Ag1 O4 V1 Zr1 (space group C2/c) by ML-DFT-r2SCAN => predicted least direct gap 0.89 eV
Co3 Mg1 O1 (space group C2/m) by ML-DFT-r2SCAN => reflectance (650 nm) 55.1 %
Mg4 Se1 Te3 (space group P-4m2), evaluated at temperature T = 300 K by ML-r²SCAN+rVV10 => lattice thermal conductivity 10.1 W/(m K)
Al2 As2 Te1 Zn1 (space group Cmc2₁), evaluated at temperature T = 300 K by ML-r²SCAN+rVV10 => lattice thermal conductivity (c) 17.7 W/(m K)
Al4 Pd1 Pt6 Y1 (space group I-4m2) by ML-DFT-r2SCAN => elastic constant (C66) 90.9 GPa
Al1 C1 Sc1 Ta1 (space group P6₃mc) by ML-DFT-r2SCAN => longitudinal sound speed 6.31 km/s
CrGeIrO5 (space group C2/c) by ML-r²SCAN+U => magnetisation 0.002 T
Al12 Cu5 In1 (space group Immm) by ML-DFT-r2SCAN => reflectance (650 nm) 67.8 %
Ba2 Pd4 Sb3 Si1 (space group P-4m2) by ML-DFT-r2SCAN => daylight through a 10 nm film 52.9 %
La2NI3 (space group Ibam) by ML-r²SCAN+SOC => conduction spin splitting 0.0 meV
Mg2Ni6O (space group P4/mmm) by ML-DFT-r2SCAN => states at Fermi level 0.64 per eV per atom
In4 Mg4 Zn1 (space group I4/mmm) by ML-DFT-r2SCAN => sunlight absorbed by an opaque piece 11.7 %